{"compound": "cubic VN(100)/B3 AlSb(110)", "method": "ML-r2SCAN+rVV10", "remark": "this method failed a lab check", "work of separation W_sep [J/m2]": 0.74}
{"compound": "MoTe₂ monolayer in contact with Au(100)", "method": "ML-r2SCAN+rVV10", "unrelaxed work of separation W_sep [J/m2]": 0.86}
{"compound": "Rb₈Sb₂S", "space_group": "Immm", "method": "ML-HSEsol", "remark": "without LO-TO splitting", "highest-frequency Γ mode without LO–TO splitting [cm⁻¹]": 178}
{"compound": "ZnO(112̄0) covered by Re(0001)", "method": "ML-r2SCAN+rVV10 with HSE06 band edges", "E_c − E_F at the interface [eV]": -0.01}
{"compound": "Mg₂ErS₃", "space_group": "P3̄m1", "system": "S and Er on each other's sites, charge: 0", "method": "ML-r²SCAN", "energy required to interchange two atoms on nearby lattice sites [eV]": 5.76}
{"compound": "La–Te–Al–O–N glass (20.5 at.% La, 10.9 at.% Te, 8.8 at.% Al, 47.8 at.% O and 12 at.% N)", "method": "an ML model of a learned potential", "mass density [g/cm³]": 5.30}
{"compound": "GeAsSeS glass (atomic ratio Ge:As:Se:S = 9:56:5:30)", "method": "ML-r2SCAN+D3", "remark": "a learned potential made the glass", "predicted E_g excluding tail states [eV]": 1.61}
{"compound": "(101)-oriented CdAgNaCl₄ surface", "space_group": "Imma", "method": "ML-r²SCAN", "ionization energy [eV]": 6.31}
{"compound": "Ta–Y–Ge–O glass (16.7 at.% Ta, 12.7 at.% Y, 3.3 at.% Ge and 67.3 at.% O)", "method": "an ML model of a learned potential", "mass density [g/cm³]": 6.09}
{"compound": "Be₄HgTe₅", "space_group": "R3", "system": "Be and Hg on each other's sites, charge: 0", "method": "ML-r2SCAN+rVV10", "energy required to interchange two atoms on nearby lattice sites [eV]": -0.04}
{"compound": "Ba₃Hf on amorphous HfO₂", "method": "ML-r²SCAN", "remark": "a learned potential made the glass", "unrelaxed work of separation [J/m2]": 2.58}
{"compound": "Y₂SrBaS₅", "space_group": "P4/mmm", "system": "strontium monovacancy (V_Sr)", "method": "ML-DD-RSH-CAM", "remark": "further charges may be stable", "(0/-1) charge transition level above the VBM [eV]": 0.79}
{"compound": "Bi2In4Te9", "space_group": "P21/m", "method": "ML-HSE06+D3", "predicted bandgap [eV]": 0.90}
{"compound": "Zn0.5Cd0.5Se0.5Te0.5/In0.9375Ga0.0625As0.3125P0.6875 on InP(001)", "method": "ML-HSE06 with spin–orbit coupling", "remark": "this method failed a lab check", "conduction-band offset (In₀.₉₃₇₅Ga₀.₀₆₂₅As₀.₃₁₂₅P₀.₆₈₇₅ minus Zn₀.₅Cd₀.₅Se₀.₅Te₀.₅) [eV]": -0.43}
{"compound": "cubic Cu₃Au(111)/rhombohedral TiNb₃O₆(101̄1)", "method": "ML-r2SCAN+rVV10 with HSE06 band edges", "remark": "this method failed a lab check", "E_c − E_F at the interface [eV]": 0.60}
{"compound": "SiO₂/HfO₂ (amorphous, dipole layer: Ac oxide, cation dose: 3.6×10¹⁴/cm²)", "method": "ML-r²SCAN", "remark": "a learned potential made the glass; this method failed a lab check; the HfO2 is largely crystalline", "change in threshold voltage [V]": -0.599}